Task: estimate the ML-r2SCAN+rVV10 result for amorphous Hf84P16 oxide (remark: a learned potential made the glass).
Answer: density (d) 8.12 g/cm^3

Task: estimate the ML-r2SCAN result for a-Cr₀.₄₇B₀.₃₈Y₀.₁₅ (remark: a learned potential made the glass).
Answer: density (d) 5.41 g/cm^3

Q: What does ML-r2SCAN+rVV10 give for amorphous Hf52Al43W5 oxide (remark: a learned potential made the glass)?
A: The density (d) is 7.11 g/cm^3.

Q: What does ML-r2SCAN+rVV10 give for a-Zn₀.₆₂W₀.₁₉Ge₀.₁₂Sn₀.₀₇O₁.₅₇ (remark: a learned potential made the glass)?
A: The density (d) is 5.91 g/cm^3.

Q: What does ML-r2SCAN+rVV10 give for amorphous La43Fe41Al16 oxide (remark: a learned potential made the glass)?
A: The density (d) is 5.50 g/cm^3.

Task: estimate the ML-r2SCAN+rVV10 result for a-In₀.₄₇Si₀.₃₇W₀.₁₆O₁.₉₃ (remark: a learned potential made the glass).
Answer: density (d) 5.16 g/cm^3

Q: What does ML-r2SCAN+rVV10 give for a-Nb₀.₇₇Ti₀.₁₇Si₀.₀₆Ox (remark: a learned potential made the glass)?
A: The density (d) is 4.06 g/cm^3.

Task: estimate the ML-r2SCAN result for a-Fe₀.₇₅P₀.₁₄Zn₀.₀₇Cr₀.₀₄ (remark: a learned potential made the glass).
Answer: density (d) 7.23 g/cm^3

Task: estimate the ML-r2SCAN+rVV10 result for a-Zr₀.₇₂Hf₀.₁₆Ti₀.₁₂Ox (remark: a learned potential made the glass).
Answer: density (d) 6.01 g/cm^3

Q: What does ML-r2SCAN+rVV10 give for amorphous aluminum silicon oxynitride (Al₀.₆₄Si₀.₃₆O₁.₂₄₃N₀.₂₉₂) (remark: a learned potential made the glass)?
A: The density (d) is 2.93 g/cm^3.

Task: estimate the ML-r2SCAN+rVV10 result for a-Ga₀.₅₉Ta₀.₄₁O₁.₉₁ (remark: a learned potential made the glass).
Answer: density (d) 6.33 g/cm^3

Q: What does ML-r2SCAN give for a-Ni₀.₄₈Fe₀.₄₅Al₀.₀₇ (remark: a learned potential made the glass)?
A: The density (d) is 7.92 g/cm^3.

Task: estimate the ML-r2SCAN result for a-Co₀.₅₉Fe₀.₂₁B₀.₁₄Si₀.₀₆ (remark: a learned potential made the glass).
Answer: density (d) 7.97 g/cm^3

Task: estimate the ML-r2SCAN+rVV10 result for a-Si₀.₃₈Ge₀.₃₃Te₀.₂₉ (remark: a learned potential made the glass).
Answer: density (d) 4.48 g/cm^3

Q: What does ML-r2SCAN give for amorphous Co86B10Ir4 (remark: a learned potential made the glass)?
A: The density (d) is 9.27 g/cm^3.

Task: estimate the ML-r2SCAN+rVV10 result for amorphous Ge23Te52S25 (remark: a learned potential made the glass).
Answer: density (d) 4.63 g/cm^3